# Output of a DFT surrogate (not calculations)

Calculations on the junction between Mg$_{0.8125}$Zn$_{0.1875}$S and GaAs on a (001) Hg$_{0.375}$Mg$_{0.625}$S substrate with ML-HSE06+SOC (remark: this method failed a lab check) yield an electron barrier from the first layer into the second of -0.57 eV.
With ML-r²SCAN, we obtain for Co$_3$Al$_4$La$_9$Ge$_2$C [#123] a formation energy of -0.42 eV/atom.
With an ML model of a dielectric-dependent hybrid+SOC, we obtain for the junction between CaZrO$_3$ and Pb$_{0.5}$Sr$_{0.5}$TiO$_3$ on a (001) SrTiO$_3$ substrate (remark: this method failed a lab check) a hole barrier from the first layer into the second of -1.52 eV.
Calculations on GaKSb$_2$ [#136] with ML-r2SCAN+rVV10 yield a hole mass of 0.55 m_e.
Calculations on AgSnRhHf [#8] with ML-r²SCAN yield a plasma frequency of 2.84 eV.
Calculations on V$_2$MgO$_3$ [#2] with ML-r2SCAN+U yield an electron effective mass of 0.56 m_e.
With ML-r2SCAN+rVV10, we obtain for amorphous Ba60Ti10Se30 (remark: a learned potential made the glass) a density of 4.59 g/cm³.
With ML-r2SCAN+rVV10, we obtain for Au$_{15}$In$_8$Mg$_5$Sr$_4$ [#7] a plasma frequency of 3.74 eV.
With ML-r²SCAN, we obtain for the Mg_Ga + Ga_Mg antisite pair in GaHfMg [#99] (charge: 0) an energy to exchange two nearby atoms of 0.81 eV.
Calculations on Rh in Cu at 500 K with ML-r²SCAN yield a free energy of segregation to grain boundaries of -0.13 eV.
Calculations on OsSbS [#61] with ML-r²SCAN yield an estimated band gap of 1.23 eV.
Calculations on a GdAlO$_3$ (001)/MgTa$_2$O$_6$ (101) junction with ML-r2SCAN+rVV10 with HSE06 band edges (remark: 4f levels left out) yield a valence offset (film less substrate) of -0.23 eV.